We used a machine-learned model to estimate what the named method would give for every value below; these are not calculations or measurements. Some random noise has been added.

As for the nearest-neighbour configuration of a single H interstitial and interstitial B in wurtzite AlN, the binding energy (drop in energy from two distant neutral defects to one neutral pair) with ML-HSE06 comes out at 2.6 eV.
In the case of a vacancy left by a missing Ga atom as a nearest neighbour of Zr on the Ga sublattice in InGaAs2 (P-4m2) (remark: all defects neutral), the binding energy from ML-HSE06 is about 0.70 eV.
Based on ML-HSE06, the binding energy (cost of moving the two defects far apart, all species neutral) for a defect pair in SiC (F-43m) with Cl at a site normally held by C next to an extra Mo atom between lattice sites is estimated at 2.0 eV.
Note that the ML-HSE06 neutral-pair binding energy for a single Sr atom replacing Ga with a vacancy left by a missing P atom as its nearest neighbour in GaP (F-43m) is 3.6 eV.
Note on an extra C atom between lattice sites in the first coordination shell of a single P atom replacing O in BeO (P63mc): complex binding energy (sum of the two neutral formation energies minus that of the neutral pair) with ML-HSE06 is 3.20 eV.
Note on a complex of Y at a site normally held by Si and a single Se atom replacing O at nearest-neighbour separation in SiO2: pair stabilization energy (energy saved by combining two neutral defects into a neutral complex) with ML-HSE06 is 1.22 eV.
